Surrogate-model predictions

Compound	Method	Work of separation [J/m²]
film of RbTbS2(10-14) on PbTe(111)	surrogate r²SCAN+rVV10	0.44